A fitted model's guesses (not calculations).

1. Ge2SiO3 (#44): ML-HSE06 predicted Eg 1.57 eV
2. AgInSiS4 (#82): ML-r2SCAN and r2SCAN+rVV10 high-frequency relative permittivity 5.46
3. cubic SrF2(110)/cubic SrTe(100) interface, coincidence cell 2: ML-r2SCAN+rVV10 with HSE06 band edges VBO (SrF2 − SrTe) -5.70 eV
4. glassy SiO2–Sc2O3–Ta2O5 (75 mol% SiO2, 23.1 mol% Sc2O3, 1.9 mol% Ta2O5): ML-HSE06 (remark: a learned potential made the glass) predicted electronic band gap taking tail states into account 5.55 eV
5. amorphous Sb39Si9Te24S28: ML-r2SCAN+D3 (remark: a learned potential made the glass) predicted band gap Eg excluding band-tail states 1.37 eV
6. Zr2Co2Pb (#65): ML-PBEsol elastic shear modulus 50 GPa
7. Sr2ErCu2FeO7 (#46): ML-r2SCAN formation enthalpy -2.30 eV atom⁻¹
8. Mg3ZnTe4 (P-4m2), neutral Mg vacancy, Mg-rich: ML-r2SCAN+rVV10 ΔEf 4.25 eV
9. HfTi4C6 (#12), neutral C vacancy defect, in the carbon-rich limit: ML-r2SCAN ΔEf -0.02 eV
10. Cd8Mg23InNTe31 (#1): ML-HSEsol predicted Eg 2.18 eV
11. interface between Sn(100) and rock salt-type LiCl(001): ML-r2SCAN+rVV10 with HSE06 band edges n-SBH 4.02 eV
12. Sr2YTaO6 (P21/c), C on O's site: ML-r2SCAN with HSE06 band edges (remark: further charges may be stable) (+/0) defect level above the top of the valence band 3.17 eV